Predictions of a model fitted to DFT for known or invented materials

formula	space group	case	theory	remark	result
ORhAg2	P-3, No. 147	-	ML-DFT (r2SCAN)	-	plasma frequency 4.05 eV
amorphous Al57Si22Nb21 oxide	-	-	ML-r2SCAN+rVV10	a learned potential made the glass	Young's modulus 107 GPa
lanthanum bismuth platinum oxide (La3Bi3Pt6O22)	I4/mmm, No. 139	-	ML-DFT (r2SCAN)	-	estimated band gap 0.00 eV
AgCu2PSe4	I-42m, No. 121	Ni on the Cu site (Ni_{Cu})	ML-hybrid DFT (HSE06)	further charges may be stable	transition level above valence band (+1/0) 0.42 eV